Lu6PtI10 (space group P-1), (001) surface by ML-DFT-r2SCAN → E_ads(Cl) from r2SCAN -1.71 eV
hexagonal Ru₅Si (space group P-62m), (21-31) surface plane by ML-RPBE → OH adsorption energy (RPBE) -0.15 eV
cubic ordered AlAs₀.₇₅P₀.₂₅ (space group P-43m), (100) surface plane by ML-RPBE → CO adsorption energy (RPBE) -0.29 eV
trigonal HoTe₁₄Ru₇S₂ (space group P3), (0001) surface plane by ML-DFT-r2SCAN → E_ads(O) from r2SCAN 0.69 eV
tetragonal Au₅CuSi (space group P4/mmm), (110) surface plane by ML-DFT-r2SCAN → E_ads(O) from r2SCAN 0.21 eV
Ba4HfGe2O10 (space group Cmcm), (010) surface by ML-DFT-r2SCAN → E_ads(O) from r2SCAN 2.59 eV
monoclinic Li₄NiFe₃P₄O₁₆ (space group Pm), (10-1) surface plane by an ML model of the study of adsorption in HSE06 (starting from r²SCAN's structures) → H adsorption energy (HSE06) 0.04 eV
monoclinic Hf₃Ca₂O₈ (space group C2/m), (10-1) surface plane by an ML model of the study of adsorption in HSE06 (starting from r²SCAN+rVV10's structures) → H adsorption energy (HSE06) 1.46 eV
cubic CuFe₂Ge (space group F-43m), (100) surface plane by ML-RPBE → COOH adsorption energy (RPBE) -0.73 eV
monoclinic HfMgNa₂O₄ (space group P2/m), (110) surface plane by ML-DFT-r2SCAN → E_ads(H) from r2SCAN 0.98 eV
orthorhombic Pd₂Co₂La (space group Cmmm), (010) surface plane by ML-BEEF-vdW, on RPBE's structures → O adsorption energy (BEEF-vdW) -1.41 eV
MgZnSn2As4 (space group I-4), (100) surface by ML-RPBE → energy of hydrogen adsorption with the revised Perdew–Burke–Ernzerhof (RPBE) functional 0.09 eV
orthorhombic AlZnAg₄ (space group Cmmm), (010) surface plane by an ML model of the study of adsorption in HSE06+D4 (starting from r²SCAN+rVV10's structures) → HSE06+D4 adsorption energy of sulfur -0.90 eV
tetragonal CuRh₉V₂ (space group P4/mmm), (101) surface plane by ML-RPBE → energy of nitrogen adsorption with the revised Perdew–Burke–Ernzerhof (RPBE) functional -0.80 eV
ScCoAsTe (space group P3m1), (10-11) surface by ML-RPBE → OH adsorption energy (RPBE) -0.57 eV
rhombohedral In₂Zn₇Te₉ (space group R3m), (10-17) surface plane by ML-RPBE → energy of hydrogen adsorption with the revised Perdew–Burke–Ernzerhof (RPBE) functional 0.28 eV